# Estimates from a network trained on simulations for possibly hypothetical materials (not first-principles results)

We ran ML-r2SCAN on Ga₂Mg₃Tm in Cmmm and found that its reflectance at 450 nm is 65.8 %.
We ran ML-r2SCAN on MgO₄Y₂ in C2/m and found that its cohesive energy per atom is 6.55 eV/atom.
When TiAuZn2 in F-43m is calculated with ML-r2SCAN, the ε2^inter(1.5 eV) is 24.2.
When AgIn₂Ni₃ in Cmmm is calculated with ML-r2SCAN, the ε2^inter(3 eV) is 9.3.